Estimated by a model fitted to DFT

[ML-r2SCAN] rutile GeO2, Sb_i migration, net charge +5: migration barrier = 2.08 eV
[ML-estimated HSE06] 3C-SiC, Au_i migration, singly negative: migration barrier = 1.88 eV
[estimated r2SCAN] tetragonal ZrO2, Ta_i migration, doubly positive: migration barrier = 2.27 eV